Calculated results with some random noise added

At the approximate HSE06 level, the H_i defect and the V_O defect on neighbouring sites in wurtzite BeO shows a binding energy (positive if they attract) (between neutral defects) of 3.54 eV.
According to approximate HSE06, N on O's site next to a vacancy of Sc in bixbyite Sc2O3 has a charge-conserving binding energy for N_O(0) + v_Sc(-3) → N_O–v_Sc(-3) of 0.01 eV.